Surrogate-model predictions for possibly hypothetical materials (not calculations).

[ML-r2SCAN] YAl₃In₂ in No. 12: ε_2^inter(3 eV) = 16
[ML-r2SCAN] LaMg₆Ag₂ in No. 123: ε_2^inter(3 eV) = 5.4
[ML-r2SCAN] Mg₂MnNbTi₄ in No. 10: ε_2^inter(3 eV) = 16
[ML-r2SCAN] BaMgPt₂ in No. 123: ε_2^inter(3 eV) = 10
[ML-r2SCAN] Hf₆Ti₃In₄Ga₂Ru₆ in No. 156: ε_2^inter(3 eV) = 21
[ML-r2SCAN] ordered Cu₃In₀.₇₅Ga₀.₂₅ in No. 12: ε_2^inter(3 eV) = 9
[ML-r2SCAN] Y₄Zr₈Mn₃Fe₉ in No. 215: ε_2^inter(3 eV) = 15
[ML-r2SCAN+rVV10] La₄Ce₁₀ZrSb₆As₅ in No. 79: ε_2^inter(3 eV) = 11